{"compound": "Li2Na3Cs2Fr3F10", "space_group": "Cmc21", "method": "ML-r²SCAN and HSE06", "optical dielectric constant": 2.22}
{"compound": "TaLaNaKO5", "space_group": "I41/amd", "method": "ML-r²SCAN", "optical dielectric constant": 3.28}
{"compound": "potassium iridium hydride K3Ir2H9", "space_group": "R-3c", "method": "ML-r²SCAN", "clamped-ion permittivity ε∞ computed with the r2SCAN functional": 3.25}
{"compound": "potassium tetrabromoindate", "space_group": "P212121", "method": "ML-r²SCAN and r²SCAN+rVV10", "optical dielectric constant": 3.10}